Properties predicted by machine learning for materials that may not exist.

Calculations on the CaTiO3/BiAl0.5Ga0.5O3 heterojunction grown on PbTiO3(001) with an ML model of a dielectric-dependent hybrid+SOC (remark: this method failed a lab check) yield a conduction band step from CaTiO3 to BiAl0.5Ga0.5O3 of -0.10 eV.

Calculations on TiAl(101) bonded to ZrSiO4(100) with ML-r²SCAN+rVV10 with HSE06 band edges yield an E_c − E_F at the interface of 1.66 eV.

With ML-r²SCAN+rVV10, we obtain for a (10-1) slab of C12H13NO3S (space group P21, No. 4) (from the bulk band edges) a valence band maximum below the vacuum level of 5.64 eV.

Calculations on Cr3O8 (space group Pnnm, No. 58) with ML-r²SCAN+U yield a bulk modulus B of 38.8 GPa.

With ML-DFT (r2SCAN), we obtain for Tc-doped Ag at 750 K an intergranular segregation free energy of -0.03 eV.

With ML-r²SCAN+rVV10, we obtain for Pd(111) on MgO(110) (rock salt structure) (remark: this method failed a lab check) an interfacial cleavage energy of 1.96 J/m^2.

Calculations on Hf43As16Te41 glass (at.%) with ML-r²SCAN+rVV10 (remark: a learned potential made the glass) yield a dens. of 8.99 g/cm^3.

With ML-DFT (r2SCAN), we obtain for the TiZn2/In2AsP(001) contact an interface energy per unit area of 0.29 J/m^2.